Machine-learning estimates, not calculations

When Rh(111) on ScPO4(100) (zircon structure) is calculated with surrogate r2SCAN+rVV10 (remark: this method failed a lab check: a work of adhesion's change between two substrates), the W_sep is 0.8 J/m².

When an α-Ti₃SiC₂(0001)/hexagonal Be(0001) stack is calculated with surrogate r2SCAN+rVV10, the W_sep is 4.4 J/m².

When a monoclinic Co₂Al₉(001)/antifluorite K₂S(111) stack is calculated with surrogate r2SCAN+rVV10 (remark: this method failed a lab check: work of separation), the W_sep is 0.5 J/m².

We ran surrogate r2SCAN+rVV10 on Pm-3m PrCd(100) on Fm-3m NiSi2(111) and found that its W_sep is 2.8 J/m².

When a tetragonal ZrSiSe(001)/orthorhombic SrCO₃(101) stack is calculated with surrogate r2SCAN+rVV10 (remark: this method failed a lab check: work of separation), the W_sep is 0.3 J/m².

When a cubic LaRh₂(110)/cubic LuRh₂(100) stack is calculated with surrogate r2SCAN+rVV10, the W_sep is 3.5 J/m².

We ran surrogate r2SCAN+rVV10 on Pm-3m RuAl(110) on P63mc MoN(10-10) and found that its W_sep is 4 J/m².

When a C11b TaNi₂(110)/orthorhombic Y₃Ge₄(001) stack is calculated with surrogate r2SCAN+rVV10, the W_sep is 2.9 J/m².

When a body-centered cubic Na(111)/bcc Cr(100) stack is calculated with surrogate r2SCAN+rVV10, the W_sep is 1 J/m².

When Fd-3m LaRh2(110) on Ia-3 Dy2O3(110) is calculated with surrogate r2SCAN+rVV10 (remark: this method failed a lab check: work of separation), the W_sep is 1.9 J/m².

We ran surrogate r2SCAN+rVV10 on a TaN(101̄1) (P6̄2m)/Cu3Au-type NbIr₃(110) stack and found that its W_sep is 4.2 J/m².

We ran surrogate r2SCAN+rVV10 on a B2 TmTl(100)/α-B₆O(011̄2) stack (remark: this method failed a lab check: work of separation) and found that its W_sep is 3.9 J/m².

We ran surrogate r2SCAN+rVV10 on Li(110) on WSi-ended W5Si3(110) (W5Si3 structure) (remark: this method has passed no lab check, and failed one on pairs that react) and found that its W_sep is 2.4 J/m².

When a rhombohedral B₆P(011̄2)/monoclinic Ba₂TiO₄(010) stack is calculated with surrogate r2SCAN+rVV10, the W_sep is 1.1 J/m².

We ran surrogate r2SCAN+rVV10 on a body-centered cubic Na(110)/hexagonal Pt₂Si₃(0001) stack and found that its W_sep is 1.6 J/m².

We ran surrogate r2SCAN+rVV10 on P63/mmc Re(0001) on Pm-3m Ca3PN(110) (remark: this method failed a lab check: work of separation) and found that its W_sep is 1.3 J/m².

When a tetragonal Sn(110)/cubic LaMg₂(110) stack is calculated with surrogate r2SCAN+rVV10, the W_sep is 2.2 J/m².

We ran surrogate r2SCAN+rVV10 on Cr(110)/Ti-terminated Ti₃SiC₂(0001) (remark: this method has passed no lab check, and failed one on pairs that react) and found that its W_sep is 4.2 J/m².

We ran surrogate r2SCAN+rVV10 on Fd-3m NdMg2(100) on Fm-3m BaO(100) (remark: this method failed a lab check: work of separation) and found that its W_sep is 1.1 J/m².

When a hexagonal Cd(101̄0)/cubic CoSi₂(110) stack is calculated with surrogate r2SCAN+rVV10, the W_sep is 1.8 J/m².

When an orthorhombic LaOS(201)/orthorhombic As₂SO₆(001) stack is calculated with surrogate r2SCAN+rVV10, the W_sep is 0.5 J/m².

When a hexagonal YCu₅(0001)/tetragonal Ta₂Se(001) stack is calculated with surrogate r2SCAN+rVV10, the W_sep is 1.2 J/m².

When a bcc Cs(100)/bct In(001) stack is calculated with surrogate r2SCAN+rVV10, the W_sep is 0.8 J/m².

We ran surrogate r2SCAN+rVV10 on a cubic TiN(100)/orthorhombic SrCaSi(100) stack (remark: this method failed a lab check: work of separation) and found that its W_sep is 0.7 J/m².